# Properties predicted by machine learning for possibly hypothetical materials (not simulated directly)

film of Ta₀.₆Ti₀.₄O₁.₉₇N₀.₂₂ on 1L MoTe₂ | ML-r²SCAN with hybrid band edges (remark: a learned potential made the glass; this method failed a lab check) | electron barrier: 0.1 eV
film of Ti₀.₆Y₀.₄O₁.₈ on Si | ML-r²SCAN with hybrid band edges (remark: a learned potential made the glass; this method failed a lab check) | electron barrier: 0.6 eV
film of Hf₂Ta₂O₉ on 4H-SiC | ML-r²SCAN with hybrid band edges (remark: a learned potential made the glass; this method failed a lab check) | electron barrier: 0.5 eV
film of Nb₀.₈Hf₀.₂O₂.₄ on 4H-SiC | ML-r²SCAN with hybrid band edges (remark: a learned potential made the glass; this method failed a lab check) | electron barrier: -0.1 eV
amorphous Sn0.9Si0.1O1.22N0.52 on monolayer MoS2 | ML-r²SCAN with hybrid band edges (remark: a learned potential made the glass; this method failed a lab check) | electron barrier: -0.2 eV
film of Al₀.₅Hf₀.₅O₁.₂₇N₀.₃₂ on 1L MoSe₂ | ML-r²SCAN with hybrid band edges (remark: a learned potential made the glass; this method failed a lab check) | electron barrier: 1.7 eV
film of Mg₀.₉Hf₀.₁O₁.₁ on 4H-SiC | ML-r²SCAN with hybrid band edges (remark: a learned potential made the glass; this method failed a lab check) | electron barrier: 0.0 eV
film of Al₀.₉Sm₀.₁O₁.₅ on 1L WSe₂ | ML-r²SCAN with hybrid band edges (remark: a learned potential made the glass; this method failed a lab check; 4f levels left out) | electron barrier: 1.5 eV
film of Mg₂Al₂O₅ on 4H-SiC | ML-r²SCAN with hybrid band edges (remark: a learned potential made the glass; this method failed a lab check) | electron barrier: 0.5 eV
amorphous La0.6Hf0.4O1.7 on InP | ML-r²SCAN with hybrid band edges (remark: a learned potential made the glass; this method failed a lab check) | electron barrier: 2.6 eV
film of Ho₀.₇Ti₀.₃O₁.₂N₀.₃ on 4H-SiC | ML-r²SCAN with hybrid band edges (remark: a learned potential made the glass; this method failed a lab check; 4f levels left out) | electron barrier: -0.2 eV
film of P₂O₅ on 1L WS₂ | ML-r²SCAN with hybrid band edges (remark: a learned potential made the glass; this method failed a lab check) | electron barrier: 2.3 eV
amorphous Ba0.8Al0.2O1.1 on monolayer WSe2 | ML-r²SCAN with hybrid band edges (remark: a learned potential made the glass; this method failed a lab check) | electron barrier: 2.6 eV
film of Zr₀.₉Y₀.₁O₁.₉₅ on Ge | ML-r²SCAN with hybrid band edges (remark: a learned potential made the glass; this method failed a lab check) | electron barrier: 2.2 eV
amorphous Hf0.6Hg0.4O1.6 on GaN | ML-r²SCAN with hybrid band edges (remark: a learned potential made the glass; this method failed a lab check) | electron barrier: 0.2 eV
amorphous La0.8P0.2O1.7 on GaAs | ML-r²SCAN with hybrid band edges (remark: a learned potential made the glass; this method failed a lab check) | electron barrier: 2.5 eV